Surrogate-model predictions

We ran estimated hybrid DFT (HSE06) on La incorporated on the Hf sublattice next to a vanadium interstitial in m-HfO2 and found that its binding energy (positive if they attract) (Fermi level at the conduction band's bottom) is -0.01 eV. When the Br_N–Cl_N pair in c-BN is calculated with ML-predicted hybrid DFT (HSE06), the binding energy (positive if they attract) (between neutral defects) is 0.68 eV. When the C_Al–Sn_Al pair in wurtzite AlN (space group P63mc) is calculated with ML-estimated hybrid DFT (HSE06), the binding energy (positive if they attract) (between neutral defects) is 1.96 eV. We ran ML-estimated hybrid DFT (HSE06) on the Be_Mg–La_Mg pair in cubic MgO (space group Fm-3m) and found that its binding energy (positive if they attract) (Fermi level at the conduction band's bottom) is 1.12 eV. We ran ML-predicted DFT (r2SCAN) on K migration by the interstitial mechanism in ZrO2 (space group P42/nmc) (tetragonal, charge +1) and found that its migration barrier is 1.61 eV. We ran estimated hybrid DFT (HSE06) on the O_Ge–Sn_Ge pair in diamond-cubic Ge (remark: shallow levels aren't counted) and found that its transition level above valence band (+2/+1) is 0.14 eV. When the S_Si–Cr_i pair in 4H-SiC (space group P63mc) is calculated with surrogate hybrid DFT (HSE06) (remark: shallow levels aren't counted), the transition level above valence band (+1/0) is 2.36 eV. When In on Al's site next to Si on Al's site in θ-Al2O3 (space group C2/m) is calculated with ML-estimated hybrid DFT (HSE06) (remark: shallow levels aren't counted), the transition level below conduction band (+1/-1) is 0.61 eV. We ran estimated hybrid DFT (HSE06) on Fe on Ga's site next to interstitial Cl in wurtzite GaN (space group P63mc) and found that its binding energy (positive if they attract) (Fe_Ga(0) + Cl_i(+1) → Fe_Ga–Cl_i(+1)) is 0.38 eV. When the Te_O–V_O pair in monoclinic Ga2O3 is calculated with ML-hybrid DFT (HSE06), the binding energy (positive if they attract) (Te_O(0) + v_O(0) → Te_O–v_O(0)) is 0.64 eV. When the Ag_Si–Si_i pair in diamond cubic Si is calculated with estimated hybrid DFT (HSE06) (remark: shallow levels aren't counted), the transition level above valence band (0/-1) is 1.04 eV. When the Zr_Ca–V_F pair in alpha-CaF2 is calculated with ML-hybrid DFT (HSE06), the binding energy (positive if they attract) (Zr_Ca(0) + v_F(0) → Zr_Ca–v_F(0)) is 0.87 eV. We ran surrogate hybrid DFT (HSE06) on the Cl_O–Y_Ge pair in α-quartz GeO2 (remark: shallow levels aren't counted) and found that its transition level below conduction band (+2/+1) is 4.69 eV.